Pt5Ga (Cmmm) | ML-r2SCAN | density: 19 g/cm3
AlBAs2 (No. 122), Si substitutional on Al, in the growth limit that most favours this defect | ML-r2SCAN+rVV10 with HSE06 band edges (remark: further charges may be stable) | E_f(q = 0, EF = E_VBM): 1.5 eV
ordered GeTe0.25S0.75 (No. 160) | ML-r2SCAN+rVV10 | m* of holes parallel to the (001) plane: 0.3 m₀
In6Si2SnPo3 (I-42d) | ML-r2SCAN+rVV10 | estimated direct band gap: 0.2 eV
LaY2Ge6 (No. 71) | ML-r2SCAN | interband part of Im ε(ω) at a photon energy of 5 eV: 9
Gd2Ti4Mn4Fe11O28 (No. 1) | ML-r2SCAN+U | estimated direct band gap: 1.2 eV
Zr2NiGa2 (No. 127) | ML-r2SCAN | energy width of the spin-wave spectrum: 179 meV
ZrTa2TiCoPd2Rh (No. 156) | ML-r2SCAN | elastic modulus (E): 165 GPa
CaNi2Zn3Ga3 (P-62m) | ML-r2SCAN | reflectance at a wavelength of 633 nm: 58 %
Na2ZnGeO4 (No. 31) | ML-r2SCAN | estimated direct band gap: 3.2 eV
barium gallate (No. 227) | ML-r2SCAN | centre of the most intense infrared absorption band: 376 cm^-1
neodymium diselenide (100) (P21/c)/rubidium fluoride (100) (Fm-3m) interface | ML-r2SCAN+rVV10 | minimum distance across the interface d_min: 2.5 Å